Surrogate-model predictions

At the ML-predicted r2SCAN+rVV10 level, a tetragonal Zr₂Si(001)/rutile-type IrO₂(100) stack shows an ideal work of separation of 6.38 J m⁻².